Predictions of a model fitted to DFT for real and hypothetical materials (not simulated directly).

With ML-HSE06, we obtain for Sn6Ge16IrTaO48 in P1, triclinic an estimated band gap of 2.23 eV.
Calculations on MnMg2CaS4 in I4/mmm, tetragonal with ML-G0W0 with spin-orbit coupling yield an estimated band gap of 3.44 eV.